Neural-network predictions for materials that may not exist (not first-principles results):

formula  space group  functional  ħω_p [eV]
tetragonal Bi$_{4}$CuPd$_{3}$Sr$_{2}$  P$\bar{4}$m2  ML-r2SCAN  4.01
orthorhombic Al$_{3}$CuTi$_{4}$  Pmma  ML-r2SCAN  2.70
monoclinic In$_{3}$Sn$_{3}$Au$_{8}$  C2/m  ML-r2SCAN  5.39
cubic BiNi$_{8}$CuGa$_{3}$Zn$_{4}$  F$\bar{4}$3m  ML-r2SCAN  5.30
rhombohedral RhCoLa$_{6}$  R$\bar{3}$  ML-r2SCAN  2.39
La2PtIn3  P63/mmc  ML-r2SCAN  2.86
tetragonal Ir$_{9}$HfSc$_{2}$  P4/mmm  ML-r2SCAN  5.33
rhombohedral GaPd$_{2}$Sc$_{4}$  R$\bar{3}$m  ML-r2SCAN  2.96
rhombohedral BiSnSb$_{2}$  R$\bar{3}$m  ML-r2SCAN+rVV10  8.52
hexagonal Al$_{9}$CuCa  P6$_{3}$/mmc  ML-r2SCAN  5.08
orthorhombic Pd$_{6}$Ga$_{4}$Al$_{2}$Mg$_{3}$  Pmmn  ML-r2SCAN  5.54
cubic Pt$_{2}$Sc$_{5}$As  Fd$\bar{3}$m  ML-r2SCAN  1.45
ThRuSi3  I4mm  ML-r2SCAN  3.84
hexagonal Ni$_{4}$Ga$_{3}$Zn$_{3}$Zr$_{4}$  P6/mmm  ML-r2SCAN  2.73
TiVIn2As4  P2/m  ML-r2SCAN  2.52
LaMg3Rh8  R3m  ML-r2SCAN  4.20